Machine-learning estimates for real and hypothetical materials:

compound	space group	system	method	remark	result
NiIr2Be3 (11-21)	P-3m1	-	ML-DFT (r2SCAN)	-	surface energy 2.79 J/m²
amorphous Si48Al22Sb22N8 oxide	-	-	ML-r2SCAN with HSE06's shift	a learned potential made the glass; this method failed a lab check	predicted Tauc gap 4.42 eV
InxGa1−xAs (x = 0.9375)/GaAs1−xSbx (x = 0.9375) heterojunction, coherently strained to (110)-oriented CdSe0.6875Te0.3125	-	-	ML-HSE06 + spin-orbit coupling	this method failed a lab check	electron barrier from the first layer into the second 0.79 eV
Sc4As16Pd4O51	P4_2/m	-	ML-DFT (r2SCAN)	-	hole mass 15.9 m_e
melt-quenched amorphous (TeO2)0.89(SiO2)0.11	-	-	ML-r2SCAN+rVV10	a learned potential made the glass	formation energy -1.28 eV/atom
Mo3In8	C2/m	-	ML-DFT (r2SCAN)	without LO-TO splitting	top optical phonon 241 cm⁻¹
MgSiO3	Pbca	F on O's site, in the growth that favours it most	ML-r2SCAN with HSE06 band edges	further charges may be stable	formation energy with Fermi level in mid gap 0.36 eV
Cs6K2Ca4Pu3ThO16	P2/m	-	ML-DFT (r2SCAN)	-	bulk modulus 66 GPa
In(101) on YTaO4(010) (M′-fergusonite structure)	-	-	ML-r2SCAN+rVV10	this method failed a lab check	work of separation 0.39 J/m²
melt-quenched amorphous Ag13Ge11Se42S34	-	-	ML-r2SCAN+rVV10	a learned potential made the glass	density 4.26 g/cm³
CdSnGeO5	C2/c	-	ML-DFT (r2SCAN)	-	hole mass 3.8 m_e
CaC6F	P63/mmc	-	ML-DFT (r2SCAN)	-	resistivity at 300 K 7.5 μΩ cm